ML-r2SCAN predicts that monoclinic Ag₂ZnB₆O₁₁ (C2/c, monoclinic) has an effective mass of electrons of 0.69 m_0. ML-r2SCAN predicts that rhombohedral Y₂HfGe₄N₈O₄ (R-3m, rhombohedral) has a bulk modulus of 168 GPa.